Rough figures, taken from calculations and perturbed at random

alpha-aluminium oxide [R3̄c], complex of C incorporated on the O sublattice and C incorporated on the Al sublattice (C_O–C_Al) by approximate DFT-HSE06 (remark: a level of C_Al–C_O may be missing) => binding energy (positive if they attract) (between neutral defects) 5 eV
GaN (gallium(III) nitride), complex of S incorporated on the N sublattice and Li incorporated on the Ga sublattice (S_N–Li_Ga) by approximate DFT-HSE06 => binding energy (positive if they attract) (Li_Ga(-2) + S_N(+1) → Li_Ga–S_N(-1)) 1.56 eV
h-boron nitride [P6₃/mmc], complex of a B-on-N antisite and a B-on-N antisite (B_N–B_N) by approximate DFT-HSE06 => transition level below conduction band (-1/-2) 0.67 eV
monoclinic hafnium dioxide [P2₁/c], complex of Ti incorporated on the Hf sublattice and Sc incorporated on the Hf sublattice (Ti_Hf–Sc_Hf) by approximate DFT-HSE06 => transition level above valence band (-2/-3) 5.31 eV
Si (elemental silicon), complex of the Cu interstitial and a substitutional Zn dopant (Cuᵢ–Zn_Si) by approximate DFT-HSE06 => binding energy (positive if they attract) (Zn_Si(0) + Cu_i(+1) → Zn_Si–Cu_i(+1)) 0.76 eV
β-gallia [C2/m], complex of an O monovacancy and Sn incorporated on the Ga sublattice (V_O–Sn_Ga) by approximate DFT-HSE06 (remark: Sn_Ga–v_O(+3) has rearranged away from the named sites) => transition level above valence band (+3/+1) 2.28 eV
α-quartz silicon dioxide, complex of the K interstitial and Ge incorporated on the Si sublattice (Kᵢ–Ge_Si) by approximate DFT-HSE06 => binding energy (positive if they attract) (between neutral defects) 1.68 eV
AlN (aluminium nitride), complex of an Al monovacancy and Zr incorporated on the Al sublattice (V_Al–Zr_Al) by approximate DFT-HSE06 (remark: v_Al can rearrange into a lower defect) => binding energy (positive if they attract) (Zr_Al(+1) + v_Al(0) → Zr_Al–v_Al(+1)) 0.25 eV
4H-carborundum [P6₃mc], complex of the O interstitial and the O interstitial (Oᵢ–Oᵢ) by approximate DFT-HSE06 => binding energy (positive if they attract) (O_i(-2) + O_i(0) → O_i–O_i(-2)) 1.21 eV